These calculated values have been blurred a little, so none is exact

When carbon hopping between interstitial positions in ordered ferroelectric Hf0.5Zr0.5O2 (2- charge state) is calculated with approximate DFT (r2SCAN), the migration barrier (along [1 0 0]) is 1.21 eV. When V_{N}-mediated As_{N} diffusion in WC-type TaN is calculated with approximate DFT (r2SCAN), the migration barrier (within the (0 0 1) plane) is 5.56 eV. We ran approximate hybrid DFT (HSE06) on nitrogen hopping between interstitial positions in diamond-cubic C (neutral charge state, unpaired electrons: 1) and found that its migration barrier (in all three dimensions) is 2.12 eV. When V_{Ge}-mediated Si_{Ge} diffusion in rutile GeO2 (4- charge state) is calculated with approximate hybrid DFT (HSE06), the migration barrier (along [0 0 1]) is 2.67 eV. When As migration by the interstitial mechanism in Y3Al5O12 (Ia-3d) (garnet, charge -1) is calculated with approximate DFT (r2SCAN) (remark: In r2SCAN a form with the displaced host atom further from the guest, or the host further rearranged, lies up to 0.4 eV below the lowest compact form; The lowest form's or the saddle's largest moves, in the smaller cell and then in HSE06, add up to over 0.8 Å, so HSE06's value is less sure), the migration barrier (in all three dimensions) is 0.5 eV. When aluminum hopping between interstitial positions in 4H-SiC (1+ charge state) is calculated with approximate DFT (r2SCAN), the migration barrier (within the (0 0 1) plane) is 0.8 eV. We ran approximate DFT (r2SCAN) on silicon hopping between interstitial positions in ordered zinc-blende In0.5Ga0.5As (2+ charge state) and found that its migration barrier (within the (0 0 1) plane) is 0.57 eV. We ran approximate DFT (r2SCAN) on V_{Sc}-mediated Y_{Sc} diffusion in bixbyite Sc2O3 (3- charge state) and found that its migration barrier (along [1 1 -1]) is 2.43 eV. We ran approximate DFT (r2SCAN) on Br migration by the interstitial mechanism in Cu2O (Pn-3m) (cuprite, charge -1) (remark: The lowest form's or the saddle's largest moves, in the smaller cell and then in HSE06, add up to over 0.8 Å, so HSE06's value is less sure) and found that its migration barrier (in all three dimensions) is 0.24 eV. When V_{Ga}-mediated Y_{Ga} diffusion in GaN (3- charge state) is calculated with approximate DFT (r2SCAN), the migration barrier (within the (0 0 1) plane) is 2.57 eV. When tantalum hopping between interstitial positions in rutile SnO2 (3+ charge state) is calculated with approximate DFT (r2SCAN) (remark: At the lowest form or the saddle a carrier is only weakly bound, and spreads over much of the supercell), the migration barrier (within the (0 0 1) plane) is 1.73 eV. We ran approximate DFT (r2SCAN) on V_{Ca}-mediated Na_{Ca} diffusion in fluorite-type CaF2 (3- charge state) (remark: The guest and the vacancy have formal charges of one sign, so they may repel, and be kept together only by the definition) and found that its migration barrier (in all three dimensions) is 1.61 eV.